Compound & Symmetry & Method & Resistivity times mean free path [×10⁻¹⁶ Ω m²] \\
\hline
Zn5Mn4 & P-3m1 & ML-r2SCAN & 15.5 \\
CaLaSe2 & P-3m1 & ML-r2SCAN & 24.9 \\